Compound; Symmetry; Theory; Shear modulus [GPa]
Cu₆CdZn₅ intermetallic; #164; ML-PBEsol; 37.1
rhenium fluoride (Re₃F); #194; ML-PBEsol; 112